# Approximate values from a learned model for possibly hypothetical materials (not simulated directly)

ML-r2SCAN with HSE06 band edges predicts that the point defect V_O in triclinic Na2GeSi2O7 (P-1) (remark: further charges may be stable) has a (-/0) thermodynamic transition level above the valence band edge of 5.75 eV.
ML-r2SCAN gives hexagonal Na2ZnSn (P6_3/mmc) a compression modulus of 28.7 GPa.
ML-HSE06 gives monoclinic CaMn3SnS5(001) (P2) (from the bulk band edges) a VBM depth below vacuum of 5.73 eV.
ML-r2SCAN predicts that MnB/Si (110) has an interfacial energy per unit area (γ_int) of 2.28 J/m².
ML-r2SCAN gives monoclinic NiGeB18P4 (P2_1/c) an estimated band gap Eg of 1.06 eV.
ML-r2SCAN+rVV10 with HSE06 band edges gives Ag on B's site in Ba3B3As5 (R-3c) (in the growth that favours it most) (remark: further charges may be stable) a formation energy for EF in the middle of the band gap of 1.26 eV.
ML-r2SCAN and r2SCAN+rVV10 gives Rb4AuBr3 (Cmmm) an electronic dielectric constant of 2.78.
ML-r2SCAN0 predicts that NaCaAs3O9·3H2O (P-1) has an estimated band gap Eg of 7.06 eV.
ML-r2SCAN predicts that a dilute Sb dopant in gamma-Ni has a solution energy relative to the elemental solute of 0.03 eV.
ML-r2SCAN predicts that Fe2AuZn (P4/mmm) has a G of 49 GPa.
ML-PBE0 gives Ca on Ga's site in Ga2O3 (C2/m) (remark: further charges may be stable) a (-/0) thermodynamic transition level above the valence band edge of 1.23 eV.
ML-r2SCAN predicts that trigonal Fr3ScV2O8 (P-3m1) has a static relative permittivity of 14.2.